Approximate values from a learned model for materials that may not exist (not simulated directly).

Calculations on CaMg₁₄NiS₁₆ (Pmmm) with ML-r2SCAN+U yield a Debye velocity of 5.01 km s⁻¹.